# Neural-network predictions for real and hypothetical materials

| compound | symmetry | system | functional | remark | result |
|---|---|---|---|---|---|
| Ga4GeO8 | No. 12 | nickel-on-germanium substitution (Ni_{Ge}) | ML-r²SCAN with HSE06 band edges | further charges may be stable | transition level above valence band (0/-1) 2.09 eV |
| CdxMg1−xS (x = 0.0625)/Si1−xGex (x = 0.90625) heterojunction, (110) orientation, at the in-plane lattice constant of HgS0.5Te0.5 | - | - | ML-HSE06 with spin–orbit coupling | this method failed a lab check | electron barrier from the first layer into the second -0.86 eV |
| Nb2MgRa3O9 | No. 164 | - | ML-r²SCAN+rVV10 | - | mean electron effective mass 1.01 electron masses |
| Ta51La36N13 glass | - | - | ML-r²SCAN | a learned potential made the glass | density 10.42 g/cm³ |
| Se67Ge25In8 glass | - | - | ML-r²SCAN with HSE06's shift | a learned potential made the glass; this method failed a lab check | estimated Tauc gap 1.59 eV |
| ScPd on AlP(001) | - | - | ML-r²SCAN | - | interface energy 0.23 J/m² |
| FeCoNi | Ama2 | (010) surface | ML-r²SCAN | - | surface energy 2.41 J/m² |
| Al2O3-doped SiO2 glass (7.5 mol% Al2O3) | - | - | ML-r²SCAN | a learned potential made the glass | estimated gap with tail states 5.09 eV |
| Pt3Cr/a-Al2O3 interface | - | - | ML-r²SCAN | a learned potential made the glass; this method failed a lab check | effective work function 5.07 eV |
| Fm-3m CdF2(111) on Pnma SrHfO3(010) | - | - | ML-r²SCAN+rVV10 with HSE06 band edges | - | valence offset (film less substrate) -2.25 eV |
| Rb3CaMg2F9 | P-3m1 | - | ML-r²SCAN | - | formation energy -3.60 eV per atom |
| Pd | Fm-3m | dilute Ba solute | ML-r²SCAN | - | heat of solution from its element 0.56 eV |